ML-r²SCAN gives AsTe2 (P21) an ε∞ (r2SCAN) of 16.9.

ML-r2SCAN+rVV10 and PBEsol+U gives K2In2Te3 (C2/m, no. 12) an ε_inf of 6.92.

ML-r²SCAN gives CdInSbSe (R3m, no. 160) an ε∞ (r2SCAN) of 10.2.

ML-HSE06 gives Ag3NbTe2Se2 (Cmm2) an ε_inf of 5.94.

ML-r2SCAN and r2SCAN+rVV10 predicts that RaH3NH3SbO2·H2O (P21, no. 4) has an ε_inf of 3.11.

ML-r²SCAN predicts that C26H36N4O6 (P-1, no. 2) has an ε_inf of 2.74.

ML-r²SCAN gives AgGeNbO5 (P2/c, no. 13) an ε_inf of 4.47.

ML-r²SCAN predicts that RbBaNbO4 (P21/c, no. 14) has an ε_inf of 3.12.

ML-r²SCAN gives MgH2 (Pnma) an ε_inf of 4.03.

ML-HSE06, on the structure from r2SCAN predicts that Sr2Si7O16 (R-3, no. 148) has an ε∞ (HSE06) of 2.82.

ML-HSE06 gives HoAlN2 (P21/c, no. 14) an ε_inf of 5.35.

ML-HSE06 gives Sr3Ca(O2)4 (I4/mcm, no. 140) an ε_inf of 3.03.

ML-HSE06 gives RaF4 (P21/m, no. 11) an ε_inf of 3.03.

ML-r2SCAN+U and HSE06 predicts that CrFeTeO6 (P42nm, no. 102) has an ε_inf of 4.85.

ML-HSE06, on the structure from r2SCAN predicts that Sr6Li2Nb3Cu5O22 (R3, no. 146) has an ε_inf of 7.05.

ML-r2SCAN and r2SCAN+rVV10 predicts that GeSiS (R-3m) has an ε_inf of 8.9.

ML-r2SCAN and r2SCAN+rVV10 gives Cs2LiIrCl6 (P-3m1) an ε_inf of 3.08.

ML-r²SCAN gives Na2GeO3 (Cmc21) an ε_inf of 2.60.

ML-r2SCAN+U and HSE06 predicts that CeNi(PO4)2 (P-3m1, no. 164) has an ε_inf of 3.82.

ML-r²SCAN gives CaTiAl4In2O12 (P1, no. 1) an ε_inf of 3.83.

ML-HSE06 gives Cs2Mo3O9(IrO3) (P63) an ε_inf of 4.11.

ML-HSE06 predicts that Ba4ZrTi3(BO3)8 (R-3c) has an ε_inf of 3.40.

ML-r²SCAN predicts that Ba3Ac(CN2)2F5 (Cm, no. 8) has an ε∞ (r2SCAN) of 3.00.

ML-r2SCAN0 gives BaB2S4 (Pccn, no. 56) an ε_inf of 4.26.